Estimates, from a fitted model

ML-estimated fundamental gap [electronvolts]:
Ba2Mg(BS2)6 is 3.49
Br6Sr4Se is 4.73
Ba2SrTeO6 is 4.12
In0.44B0.56P is 1.71
KBa2NO5 is 3.81
Ag2KO3Sb is 2.62
Ga1.2Sb0.8Se0.3 is 0.77
AgAlGeSe4 is 2.22
Sn3Cl6Br is 3.70
Pb0.94Fe0.06Te0.55Se0.35S0.1 is 0.31
Ba0.94Sr0.06O is 4.21
MgAg2SnS4 is 2.17
Nb2Pt3S8 is 1.18
CaSn2O5 is 3.96
YVSi2O8 is 3.44
Sn5O2(AsO4)2 is 2.69
Cs0.98K0.02CoO2 is 1.30
Sr3La2Ga2Sn6O21 is 4.01
In0.4Al3.6P6S18 [No. 5] is 2.89
Cu1.1242Ag0.0978Ga5.187Se7.591 is 1.78
Mn0.1Cd0.9Cu2S4Si is 2.57
Cs2AgBi0.95Sb0.05Cl6 is 2.73
Mn0.8Ba0.2O is 2.49
K6CuTe2O10 is 2.46